Estimated by a model fitted to DFT

ML-predicted r2SCAN+rVV10 predicts that P6$_{3}$/mmc Ti$_{2}$AlC(0001) covered by Fd$\bar{3}$m LaNi$_{2}$(110) has a work of separation of 3.59 J/m². ML-predicted r2SCAN+rVV10 predicts that the CuZn(110)/quartz-type GeO$_{2}$(0001) interface (remark: this method failed a lab check: a work of adhesion's change between two substrates) has a work of separation of 0.4 J/m². ML-predicted r2SCAN+rVV10 gives P4/mmm TaRu(110) on R-3m MoB2(10-11) a work of separation of 5.13 J/m². ML-predicted r2SCAN+rVV10 predicts that Fm$\bar{3}$m Ir(110) covered by Pm$\bar{3}$m ScRh$_{3}$(100) has a work of separation of 5 J/m².